These notes report only estimates from a machine-learned model of what the named methods would give, not calculations or measurements. Some random noise has been added.

Using ML-estimated DFT-r2SCAN, we find that the relaxed work of separation (cost per unit area of detaching the film, with the impurity on the more favourable face) for the Ir(001)/VN(110) (rock salt structure) interface after the addition of 0.85 ML of Ti (remark: not checked against measurements) is 4.6 J m⁻².
For a cobalt interstitial defect adjacent to an iron interstitial defect (Coᵢ–Feᵢ) in zinc-blende SiC, ML-estimated DFT-HSE06 gives the pair binding energy (positive if bound) for neutral defects as about 2.04 eV.
Entry for the Ge-on-Si substitution at the buried interface of Ti3Ga-covered Si(111) (remark: an idealized interface): ML-estimated DFT-r2SCAN segregation energy (minimum dopant energy over interface sites minus its energy within the semiconductor) = 0.23 eV.
Going by ML-estimated DFT-HSE06, the complex binding energy for neutral pair from neutral constituents (energy cost of separating the pair) for a substitutional lithium impurity at the copper site neighboring a substitutional nickel impurity at the copper site in cuprite (dicopper oxide) should be about 0.8 eV.
The ML-estimated DFT-r2SCAN prediction for the relaxed work of separation of Ru(0001) on HfO2(111) (baddeleyite structure) with 4.1e14 S atoms per square centimetre where the two meet (remark: not checked against measurements) is 0.2 J m⁻².
Note that the ML-estimated DFT-r2SCAN dopant segregation energy (best interface site relative to the semiconductor interior, negative if the interface is preferred) for an extra Au atom between lattice sites at the interface of SiGe(001) with an overlayer of a-Al0.9Mg0.1O1.45 (remark: an idealized interface; a learned potential made the glass) is -1.9 eV.
For interstitial Al next to interstitial Ta in theta-Al2O3 (C2/m), the pairing energy (neutral defects, energy released on pairing) expected from ML-estimated DFT-HSE06 is -0.6 eV.
In the ML-estimated DFT-r2SCAN description of In(101) on HfO2(-111) (baddeleyite structure) with 6.9 atoms of Cl per square nanometre where the two meet (remark: not checked against measurements), the relaxed separation energy per unit area is 0.34 J m⁻².
Going by ML-estimated DFT-HSE06, the pair binding energy (energy released on pairing) for neutral pair from neutral constituents for the complex formed by fluorine at a substitutional site and a platinum interstitial in cubic diamond (C) should be 7.49 eV.
As for the F_i defect trapped by a dopant-vacancy complex of composition SnV in diamond-cubic Ge (Fd$\bar{3}$m), the trapping energy (energy released when the neutral cluster binds one more neutral interstitial) with ML-estimated DFT-HSE06 comes out at about 1.4 eV.
